{"compound": "C₆H₆Au₂N₄Sn", "space_group": "No. 15", "method": "ML-DD-r2SCANH with spin-orbit coupling", "predicted energy gap [eV]": 3.5}
{"compound": "TiMg₂₄Hf₇O₄₀", "space_group": "No. 58", "method": "ML-HSE06 hybrid DFT", "predicted energy gap [eV]": 4.9}
{"compound": "NaCSO3F3·H2O", "space_group": "P21/c", "method": "ML-HSE06 hybrid DFT", "predicted energy gap [eV]": 8.2}
{"compound": "Sb2SiS5", "space_group": "Cc", "method": "ML-HSE06 hybrid DFT", "predicted energy gap [eV]": 2.5}
{"compound": "MnMgBi₂S₄Br₂", "space_group": "No. 12", "method": "ML-HSE06 hybrid DFT", "predicted energy gap [eV]": 2.4}
{"compound": "SrK₂As₂O₇", "space_group": "No. 15", "method": "ML-HSE06 hybrid DFT", "predicted energy gap [eV]": 5.7}
{"compound": "GaNiTb₃Se₇", "space_group": "No. 173", "method": "ML-HSE06 hybrid DFT", "remark": "4f levels left out", "predicted energy gap [eV]": 2.3}
{"compound": "Rb2NaGdF6", "space_group": "Fm-3m", "method": "ML-GW (G0W0 from r2SCAN)", "predicted energy gap [eV]": 10.9}
{"compound": "K9Sr2Ge3O12(NO3)", "space_group": "R3", "method": "ML-HSE06 hybrid DFT", "predicted energy gap [eV]": 2.9}
{"compound": "PbKSiAs₂", "space_group": "No. 186", "method": "ML-HSE06 hybrid DFT", "predicted energy gap [eV]": 0.2}
{"compound": "PoS₂", "space_group": "No. 61", "method": "ML-HSE06+D3", "predicted energy gap [eV]": 1.5}
{"compound": "Zn₂InF₇", "space_group": "No. 166", "method": "ML-HSE06+D3", "predicted energy gap [eV]": 5.7}